Surrogate-model predictions (not first-principles results).

monoclinic Y<sub>2</sub>SiO<sub>5</sub>(11-1) with a delafossite PtCoO<sub>2</sub>(01-12) overlayer
functional: ML-r2SCAN+rVV10 with HSE06 band edges
remark: this method failed a lab check
Φ<sub>Bn</sub>: 3.53 eV

Fm-3m Pd(111) on Fm-3m SrO(100)
functional: ML-r2SCAN+rVV10 with HSE06 band edges
remark: this method failed a lab check
Φ<sub>Bn</sub>: 2.69 eV

cubic CaSe(100) with a cubic CoSi<sub>2</sub>(111) overlayer
functional: ML-r2SCAN+rVV10 with HSE06 band edges
remark: this method failed a lab check
Φ<sub>Bn</sub>: 1.34 eV

orthorhombic MoO<sub>3</sub>(100) with a monoclinic Nb<sub>2</sub>Se(100) overlayer
functional: ML-r2SCAN+rVV10 with HSE06 band edges
remark: this method failed a lab check
Φ<sub>Bn</sub>: 0.21 eV

tetragonal GeO<sub>2</sub>(110) with a hexagonal TaSi<sub>2</sub>(10-10) overlayer, coincidence cell 3
functional: ML-r2SCAN+rVV10 with HSE06 band edges
remark: this method failed a lab check
Φ<sub>Bn</sub>: 0.26 eV

cubic CaO(100) with a hexagonal Mg(0001) overlayer
functional: ML-r2SCAN+rVV10 with HSE06 band edges
remark: this method failed a lab check
Φ<sub>Bn</sub>: 1.70 eV

rhombohedral Ga<sub>2</sub>O<sub>3</sub>(01-12) with a cubic LaPd<sub>3</sub>(111) overlayer, coincidence cell 2
functional: ML-r2SCAN+rVV10 with HSE06 band edges
remark: this method failed a lab check
Φ<sub>Bn</sub>: 0.94 eV

tetragonal BaTiO<sub>3</sub>(100) with a cubic TiC(100) overlayer
functional: ML-r2SCAN+rVV10 with HSE06 band edges
remark: this method failed a lab check
Φ<sub>Bn</sub>: 0.56 eV

zircon-type ZrSiO<sub>4</sub>(110) with an orthorhombic Nb<sub>2</sub>B<sub>3</sub>(010) overlayer
functional: ML-r2SCAN+rVV10 with HSE06 band edges
remark: this method failed a lab check
Φ<sub>Bn</sub>: 1.59 eV

R-3c Zr3O(0001) on Pnma YAlO3(001)
functional: ML-r2SCAN+rVV10 with HSE06 band edges
remark: this method failed a lab check
Φ<sub>Bn</sub>: 2.82 eV

TiSi2-type RuAl<sub>2</sub>(101) with a MAX-phase V<sub>2</sub>GaC(0001) overlayer
functional: ML-r2SCAN+rVV10 with HSE06 band edges
remark: this method failed a lab check
Φ<sub>Bn</sub>: 0.74 eV

cubic CrN(100) with an orthorhombic Cu<sub>2</sub>GeTe<sub>3</sub>(101) overlayer
functional: ML-r2SCAN+rVV10 with HSE06 band edges
remark: this method failed a lab check
Φ<sub>Bn</sub>: 0.58 eV

cubic CsF(110) with a FeB-type ZrGe(110) overlayer
functional: ML-r2SCAN+rVV10 with HSE06 band edges
remark: this method failed a lab check
Φ<sub>Bn</sub>: 1.23 eV

tetragonal Cu<sub>2</sub>WS<sub>4</sub>(001) with a tetragonal WSi<sub>2</sub>(110) overlayer
functional: ML-r2SCAN+rVV10 with HSE06 band edges
remark: this method failed a lab check
Φ<sub>Bn</sub>: 0.63 eV

P63/mmc MnBi(10-11) on R-3m CuGaO2(01-12)
functional: ML-r2SCAN+rVV10 with HSE06 band edges
remark: this method failed a lab check
Φ<sub>Bn</sub>: 0.53 eV

cubic CdF<sub>2</sub>(110) with a cubic LaPb<sub>3</sub>(100) overlayer, coincidence cell 2
functional: ML-r2SCAN+rVV10 with HSE06 band edges
remark: this method failed a lab check
Φ<sub>Bn</sub>: -0.02 eV

cubic PbSe(100) with a fcc Pt(110) overlayer
functional: ML-r2SCAN+rVV10 with HSE06 band edges
remark: this method failed a lab check
Φ<sub>Bn</sub>: 0.00 eV

P63/mmc Zn(0001) on F-43m GaN(110)
functional: ML-r2SCAN+rVV10 with HSE06 band edges
remark: this method failed a lab check
Φ<sub>Bn</sub>: 0.85 eV

orthorhombic CaTiO<sub>3</sub>(010) with a fcc Ag(100) overlayer
functional: ML-r2SCAN+rVV10 with HSE06 band edges
remark: this method failed a lab check
Φ<sub>Bn</sub>: 0.34 eV

pyrochlore La<sub>2</sub>Zr<sub>2</sub>O<sub>7</sub>(110) with a rock-salt InTe(111) overlayer, coincidence cell 2
functional: ML-r2SCAN+rVV10 with HSE06 band edges
remark: this method failed a lab check
Φ<sub>Bn</sub>: 2.00 eV

orthorhombic KO(010) with a hexagonal LaCu<sub>2</sub>(10-10) overlayer
functional: ML-r2SCAN+rVV10 with HSE06 band edges
remark: this method failed a lab check
Φ<sub>Bn</sub>: 1.46 eV

rhombohedral Y<sub>6</sub>WO<sub>12</sub>(10-11) with a L12 ScRh<sub>3</sub>(100) overlayer
functional: ML-r2SCAN+rVV10 with HSE06 band edges
remark: this method failed a lab check
Φ<sub>Bn</sub>: 0.62 eV

hexagonal MgTe(10-10) with an antifluorite Rh<sub>2</sub>P(100) overlayer, coincidence cell 2
functional: ML-r2SCAN+rVV10 with HSE06 band edges
remark: this method failed a lab check
Φ<sub>Bn</sub>: 1.60 eV

trigonal Mg<sub>3</sub>Nb<sub>6</sub>O<sub>11</sub>(01-12) with a tetragonal Nb<sub>5</sub>Ge<sub>3</sub>(101) overlayer
functional: ML-r2SCAN+rVV10 with HSE06 band edges
remark: this method failed a lab check
Φ<sub>Bn</sub>: 0.51 eV